Surrogate-model predictions

- orthorhombic LaLuO3(001) on an antifluorite K2Te(110) substrate: estimated r2SCAN+rVV10 interfacial work of separation 0.77 J/m2
- hexagonal TiSe(10-10) on a tetragonal BaAl2Te4(100) substrate: estimated r2SCAN+rVV10 (remark: this method failed a lab check: work of separation) interfacial work of separation 0.51 J/m2